Neural-network predictions for real and hypothetical materials (not calculations):

Calculations on Sc<sub>2</sub>AuAl<sub>2</sub> (P6<sub>1</sub>22, no. 178) with ML-r²SCAN yield a G of 52 GPa.

With ML-r²SCAN+U+rVV10, we obtain for Sr<sub>2</sub>YMnO<sub>5</sub> (P-42m, no. 111) a G of 56 GPa.

With ML-r²SCAN+rVV10, we obtain for Cs<sub>12</sub>Tl<sub>5</sub>ICl<sub>5</sub>O<sub>4</sub> (Pm-3m, no. 221) a G of 9.4 GPa.

Calculations on Rb<sub>14</sub>TiHgGe<sub>3</sub>S<sub>16</sub> (Pnma, no. 62) with ML-r²SCAN+rVV10 yield a G of 9.7 GPa.

Calculations on Ca2Co2SnO (Immm) with ML-r²SCAN yield a G of 39.3 GPa.

Calculations on Ti<sub>2</sub>MnCo (Fm-3m, no. 225) with ML-r²SCAN yield a G of 100 GPa.

Calculations on Zr<sub>4</sub>NiGe (P4/mcc, no. 124) with ML-r²SCAN yield a G of 41.6 GPa.

With ML-r²SCAN+rVV10, we obtain for C2H2KN9 (P21/c) a G of 8.2 GPa.

Calculations on MgVIn<sub>2</sub> (Cmcm, no. 63) with ML-r²SCAN yield a G of 36.5 GPa.

Calculations on La<sub>4</sub>Pt<sub>3</sub>Au (Pmm2, no. 25) with ML-r²SCAN yield a G of 21.0 GPa.

Calculations on Be<sub>4</sub>Ni<sub>3</sub>Al<sub>5</sub>O<sub>16</sub> (P1, no. 1) with ML-r²SCAN+U yield a G of 132 GPa.

Calculations on Hf<sub>4</sub>Ti<sub>4</sub>MnNbSi<sub>2</sub> (Cmmm, no. 65) with ML-r²SCAN yield a G of 65 GPa.